Estimates for ideal, clean interfaces

estimated r²SCAN+rVV10 run on BaAg2(011) [Imma]/Ag(111) [Fm-3m] interface finished: work of separation per unit area = 1.46 J/m2
estimated r²SCAN+rVV10 run on Ac(110) [Fm-3m]/BP(110) [F-43m] interface (remark: this method failed a lab check: work of separation) finished: work of separation per unit area = 1.81 J/m2
estimated r²SCAN+rVV10 run on LaCuO3(01-12) [R-3c]/BeS(100) [F-43m] interface (remark: this method failed a lab check: work of separation) finished: work of separation per unit area = 2.25 J/m2
estimated r²SCAN+rVV10 run on V3B4(110) [Immm]/NaI(100) [Fm-3m] interface (remark: this method failed a lab check: work of separation) finished: work of separation per unit area = 0.51 J/m2
estimated r²SCAN+rVV10 run on P63/mmc VP(10-10) on Pm-3m ZrRu(110) finished: work of separation per unit area = 3.6 J/m2
estimated r²SCAN+rVV10 run on P63/mmc Re(10-10) on Fm-3m TaC(100) finished: work of separation per unit area = 3.42 J/m2
estimated r²SCAN+rVV10 run on MgAu(111) [Pm-3m]/Pt(111) [Fm-3m] interface finished: work of separation per unit area = 3.15 J/m2
estimated r²SCAN+rVV10 run on LiTl(100) [Pm-3m]/NdAlO3(01-12) [R-3c] interface (remark: this method failed a lab check: work of separation) finished: work of separation per unit area = 1.37 J/m2
estimated r²SCAN+rVV10 run on ScAl3(100) [Pm-3m]/Hf2S(0001) [P63/mmc] interface finished: work of separation per unit area = 3.82 J/m2
estimated r²SCAN+rVV10 run on Pnma HfSi(110) on I4/mcm Mo2B(001) finished: work of separation per unit area = 3.86 J/m2
estimated r²SCAN+rVV10 run on CoAl(110) [Pm-3m]/SnF3(100) [Fm-3m] interface (remark: this method failed a lab check: work of separation) finished: work of separation per unit area = 0.65 J/m2
estimated r²SCAN+rVV10 run on Fd-3m Ti2C(100) on Fm-3m Ir(100) finished: work of separation per unit area = 5.27 J/m2
estimated r²SCAN+rVV10 run on Nb3Ge(110) [Pm-3n]/Bi2Ru2O7(110) [Fd-3m] interface finished: work of separation per unit area = 5.2 J/m2
estimated r²SCAN+rVV10 run on LuRh2(111) [Fd-3m]/BaCO3(100) [Pnma] interface (remark: this method failed a lab check: work of separation) finished: work of separation per unit area = 1.44 J/m2
estimated r²SCAN+rVV10 run on Y2O3(110) [Ia-3]/Sr2B2O5(001) [P21/c] interface finished: work of separation per unit area = 2.01 J/m2
estimated r²SCAN+rVV10 run on Ta(110) [Im-3m]/Y2Si2O7(110) [C2/m] interface (remark: this method failed a lab check: work of separation) finished: work of separation per unit area = 1.58 J/m2